ML-r²SCAN+U gives ordered Rb1.5Na0.5MnO4 in P-3m1 an electron band mass of 5.7 mₑ.
ML-r²SCAN predicts that Ba11GaGe2N11 in C2/c (remark: without LO-TO splitting) has a highest Γ-point phonon frequency of 652 cm⁻¹.